- MgAgF3 (space group R-3c, No. 167), (01-12) surface, from the bulk band edges: ML-r²SCAN conduction band minimum below the vacuum level 3.85 eV
- Sr2Ag3Sn (space group Pmc21): ML-r²SCAN λ at the reflectance dip 687 nm